Machine-learning estimates, not calculations

Calculations on a Ni (001) coating on Re-terminated ReB2 (0001) with surrogate r2SCAN+rVV10 (remark: this method has passed no lab check, and failed one on pairs that react) yield an interfacial work of separation of 5.6 J m⁻².
With surrogate r2SCAN+rVV10, we obtain for a fcc Au (111)/rhombohedral RbTmO2 (0001) stack (remark: this method failed a lab check: work of separation) an interfacial work of separation of 0.53 J m⁻².
With surrogate r2SCAN+rVV10, we obtain for Pmmn CuTe(001) on I41/a SrWO4(001) (remark: this method failed a lab check: work of separation) an interfacial work of separation of 0.26 J m⁻².
With surrogate r2SCAN+rVV10, we obtain for a cementite-type Cr3C (001)/orthorhombic MgGeN2 (100) stack (remark: this method failed a lab check: work of separation) an interfacial work of separation of 3.72 J m⁻².
With surrogate r2SCAN+rVV10, we obtain for a trigonal Te (10-10)/cubic LaAlO3 (110) stack an interfacial work of separation of 0.36 J m⁻².
Calculations on Mg(0001) on TaSi2(10−11) (C40 structure) with surrogate r2SCAN+rVV10 (remark: this method has passed no lab check, and failed one on pairs that react) yield an interfacial work of separation of 1.91 J m⁻².
With surrogate r2SCAN+rVV10, we obtain for F-43m InP(111)A on P-3m1 CaMg2As2(0001) an interfacial work of separation of 0.97 J m⁻².
With surrogate r2SCAN+rVV10, we obtain for Zn(0001) on Al2SiO5(001) (andalusite structure) (remark: this method failed a lab check: a work of adhesion's change between two substrates) an interfacial work of separation of 0.55 J m⁻².
With surrogate r2SCAN+rVV10, we obtain for a tetragonal NbAs (001)/hcp Os (10-10) stack an interfacial work of separation of 5.47 J m⁻².
Calculations on Fm-3m Co(110) on P-62m TaN(10-11) with surrogate r2SCAN+rVV10 yield an interfacial work of separation of 3.33 J m⁻².
With surrogate r2SCAN+rVV10, we obtain for Cmcm Hf3AlN(021) on P21 HfZrO4(001) [ferroelectric hafnia (100)] (remark: this method failed a lab check: work of separation) an interfacial work of separation of 2.36 J m⁻².
With surrogate r2SCAN+rVV10, we obtain for a cubic ZnS (100)/α-CdP2 (100) stack an interfacial work of separation of 1.02 J m⁻².
With surrogate r2SCAN+rVV10, we obtain for a rhombohedral Y2C (10-14)/cubic TiRu (110) stack an interfacial work of separation of 2.69 J m⁻².
With surrogate r2SCAN+rVV10, we obtain for a Cd (0001) coating on corundum-structured Al2O3 (11−20) (remark: this method failed a lab check: a work of adhesion's change between two substrates) an interfacial work of separation of 0.52 J m⁻².
Calculations on Cmcm ZrSi(001) on Fd-3m MgCu2(100) with surrogate r2SCAN+rVV10 yield an interfacial work of separation of 2.59 J m⁻².
With surrogate r2SCAN+rVV10, we obtain for a trigonal Ta2C (01-11)/hexagonal Ta2GaC (0001) stack an interfacial work of separation of 5.25 J m⁻².
With surrogate r2SCAN+rVV10, we obtain for a γ′-Cu3Al (100)/trigonal ZrTe2 (0001) stack an interfacial work of separation of 0.86 J m⁻².
Calculations on a B2 TbMg (100)/tetragonal CaMoO4 (001) stack with surrogate r2SCAN+rVV10 (remark: this method failed a lab check: work of separation) yield an interfacial work of separation of 2.81 J m⁻².
With surrogate r2SCAN+rVV10, we obtain for Im-3m Li(110) on Pm-3m LaMg(110) an interfacial work of separation of 1.24 J m⁻².
Calculations on a hexagonal NbAu2 (10-11)/hexagonal LaSeF (10-10) stack with surrogate r2SCAN+rVV10 (remark: this method failed a lab check: work of separation) yield an interfacial work of separation of 0.96 J m⁻².
Calculations on a Li (110) coating on BeAl2O4 (101) with surrogate r2SCAN+rVV10 (remark: this method failed a lab check: a work of adhesion's change between two substrates) yield an interfacial work of separation of 1.67 J m⁻².
Calculations on a trigonal MgCl2 (0001)/tetragonal Pr2O2Te (101) stack with surrogate r2SCAN+rVV10 yield an interfacial work of separation of 0.23 J m⁻².
With surrogate r2SCAN+rVV10, we obtain for a tetragonal TiGa3 (001)/orthorhombic TcP3 (100) stack (remark: this method failed a lab check: work of separation) an interfacial work of separation of 2.54 J m⁻².
Calculations on an orthorhombic Pd3S (111)/cubic Mg3NF3 (100) stack with surrogate r2SCAN+rVV10 (remark: this method failed a lab check: work of separation) yield an interfacial work of separation of 1.42 J m⁻².
With surrogate r2SCAN+rVV10, we obtain for a β-Mn-type Mo3Al2C (100)/tetragonal AgYTe2 (100) stack (remark: this method failed a lab check: work of separation) an interfacial work of separation of 1.8 J m⁻².
With surrogate r2SCAN+rVV10, we obtain for Im-3m Ta(110) on Cmcm CaAg(001) an interfacial work of separation of 2.18 J m⁻².
With surrogate r2SCAN+rVV10, we obtain for an orthorhombic SrBi2Ta2O9 (100)/monoclinic Al2O3 (100) stack an interfacial work of separation of 0.95 J m⁻².
Calculations on a cubic LaPd3 (100)/delafossite CuCrO2 (1-102) stack with surrogate r2SCAN+rVV10 (remark: this method failed a lab check: work of separation) yield an interfacial work of separation of 1.83 J m⁻².
With surrogate r2SCAN+rVV10, we obtain for an orthorhombic InOF (100)/cubic AlP (110) stack an interfacial work of separation of 1.87 J m⁻².
Calculations on a cubic LaRu2 (100)/tetragonal ZrAl3 (001) stack with surrogate r2SCAN+rVV10 yield an interfacial work of separation of 4.03 J m⁻².
Calculations on a tetragonal Ir3Si (001)/tetragonal FePt (001) stack with surrogate r2SCAN+rVV10 yield an interfacial work of separation of 6.4 J m⁻².
Calculations on a β-PbF2 (111)/tetragonal Ba4As2O (001) stack with surrogate r2SCAN+rVV10 yield an interfacial work of separation of 0.64 J m⁻².